crystal  space group  method  ε_∞
Ga2InTaO7  Imma, No. 74  ML-DFT (r2SCAN)  4.49
Mg5GeO6  C2, No. 5  ML-HSE06, on the structure from r2SCAN  3.64
layered perovskite LaKTiO4  -  ML-hybrid DFT (HSE06)  3.92
PrMgScS4  C2, No. 5  ML-DFT (r2SCAN)  6.34